# Learned estimates of DFT results for materials that may not exist (not first-principles results)

Compound & Space group & Functional & Result \\
\hline
CsRbZrTe$_{3}$ & P$\bar{1}$, no. 2 & ML-r²SCAN & bulk modulus 12.7 GPa \\
FrLiZnPo$_{2}$Te$_{3}$Pb$_{3}$(10$\bar{1}$) surface & P$\bar{1}$, no. 2 & ML-r2SCAN+rVV10 & surface energy 0.27 J/m² \\